Learned estimates of DFT results for real and hypothetical materials (not simulated directly):

With ML-r2SCAN+U, we obtain for nickel tungstate (No. 14) a log moment slope with log volume of 0.15.